ML-r2SCAN predicts that a CoMn gate electrode on a-SiO₂ (remark: a learned potential made the glass; this method failed a lab check) has a WF_eff of 4.2 eV.

ML-r2SCAN predicts that a CdLu gate electrode on a-HfO₂ (remark: a learned potential made the glass; this method failed a lab check) has a WF_eff of 3.3 eV.

ML-r2SCAN gives crystalline Hf3WN4 on amorphous Al2O3 (remark: a learned potential made the glass; this method failed a lab check) a WF_eff of 4.9 eV.

ML-r2SCAN predicts that crystalline Zr3Ge on amorphous HfO2 with 2 O/nm² between them (remark: a learned potential made the glass; this method failed a lab check) has a WF_eff of 3.6 eV.

ML-r2SCAN gives a Mg₃Pt gate electrode on a-Al₂O₃ (remark: a learned potential made the glass; this method failed a lab check) a WF_eff of 3.4 eV.

ML-r2SCAN predicts that a CuSi gate electrode on a-ZrO₂ (remark: a learned potential made the glass; this method failed a lab check) has a WF_eff of 4.0 eV.

ML-r2SCAN gives a crystalline WAlN₂ gate electrode on a-ZrO₂, with 7 interfacial O atoms per nm² (remark: a learned potential made the glass; this method failed a lab check) a WF_eff of 4.5 eV.

ML-r2SCAN gives a crystalline FeZrN₂ gate electrode on a-Al₂O₃, with 4.5 interfacial O atoms per nm² (remark: a learned potential made the glass; this method failed a lab check) a WF_eff of 4.9 eV.

ML-r2SCAN predicts that a Tl₃W gate electrode on a-HfO₂ (remark: a learned potential made the glass; this method failed a lab check) has a WF_eff of 3.9 eV.

ML-r2SCAN predicts that Cu3Lu on amorphous ZrO2 with 2 O/nm² between them (remark: a learned potential made the glass; this method failed a lab check) has a WF_eff of 3.7 eV.

ML-r2SCAN predicts that IrRu on amorphous ZrO2 with 2 O/nm² between them (remark: a learned potential made the glass; this method failed a lab check) has a WF_eff of 4.8 eV.

ML-r2SCAN gives crystalline Hf3ZrN4 on amorphous HfO2 with 2 O/nm² between them (remark: a learned potential made the glass; this method failed a lab check) a WF_eff of 3.6 eV.